All values below are estimates from a machine-learned model of what the named method would give, not calculations or measurements. Some random noise has been added.

In the case of a defect pair of an interstitial molybdenum atom and substitutional phosphorus in Si, the binding energy of the complex (> 0 is attractive) for neutral defects from ML-predicted HSE06 is 0.5 eV.
Result for a Re–Ru defect pair (Re_Ge–Ruᵢ) in α-Ge, ML-predicted HSE06 level, binding energy (positive if they attract) (between neutral defects): 1.7 eV.
The value we adopt for the ML-predicted HSE06 E_b (positive means attraction) for neutral pair from neutral constituents of C_{Si}-Li_{Si} in zincblende Si0.5Ge0.5 (F-43m, cubic, alloy with ordered site occupancy) is 0.49 eV.
The table lists the ML-predicted HSE06 binding energy of the complex (positive if bound) for neutral pair from neutral constituents for a Pt$_{i}$-S$_{i}$ pair in zinc-blende SiGe (F$\bar{4}$3m, chemically ordered alloy) as 0.9 eV.
For the W–B complex (W_{Si}–B_{Si}) in zinc-blende SiGe (No. 216, chemically ordered alloy), the binding energy (positive if they attract) (between neutral defects) at the ML-predicted HSE06 level of theory is -0.1 eV.
ML-predicted HSE06 predicts the incremental interstitial binding energy for the Cl interstitial attached to a complex of one vacancy and two Al on adjoining lattice sites in Si-I (remark: all defects neutral) to be about 4.3 eV.
The ML-predicted HSE06 data give the pairing energy for neutral pair from neutral constituents (positive if bound) for C_i–Fe_Ge in zinc blende SiGe (F-43m, ordered mixed crystal) as about 2.1 eV.
In ML-predicted HSE06, the interstitial detachment energy (cost of moving the added interstitial far from the cluster, all species neutral) associated with the Ti_i defect trapped by the vacancy-centred Sb4V cluster in Si is about 1.1 eV.
The table lists the ML-predicted HSE06 association energy (positive means attraction) for neutral pair from neutral constituents for Mg on Ge's site next to interstitial Mn in zinc-blende SiGe (F-43m, an ordered alloy) as 1.7 eV.
Estimated complex binding energy for neutral pair from neutral constituents (energy cost of separating the pair) for an O–Zn defect pair (O_Si–Zn_i) in zinc blende SiGe (F-43m, an ordered alloy) (ML-predicted HSE06): 3.3 eV.
This section concerns the H_i-Fe_i complex in zinc blende SiGe (#216, an ordered alloy), whose binding energy of the complex (neutral defects, energy released on pairing) in ML-predicted HSE06 is 1.78 eV.
Method: ML-predicted HSE06; property: binding energy of the complex (positive means attraction) for neutral defects; structure: a Co-for-Si substitution paired with a Ru interstitial in zinc-blende SiGe (ordered alloy phase); value: 1.4 eV.
[ML-predicted HSE06] The overall cluster binding energy (all species neutral, positive when more stable than the fully separated parts) for a dopant-vacancy complex of composition InB2V in elemental silicon is about 3.40 eV.
In the ML-predicted HSE06 description of the defect in diamond cubic silicon made by adding one Mo atom in an interstitial position to the vacancy-dopant cluster N3V, the attachment energy (one extra neutral interstitial joining a neutral cluster, positive if bound) is about 1.65 eV.
The table lists the ML-predicted HSE06 binding energy E$_b$ (positive means attraction) for neutral defects for the complex formed by B substituting for Si and Li substituting for Si (B$_{Si}$–Li$_{Si}$) in zinc-blende Si$_{0.5}$Ge$_{0.5}$ (F-43m, no. 216, an ordered alloy) as 0.9 eV.
System: a vacancy decorated with two Te and two C on adjacent substitutional sites in diamond-cubic Ge (Fd-3m) (remark: all defects neutral); functional: ML-predicted HSE06; cumulative binding energy: 5.7 eV.
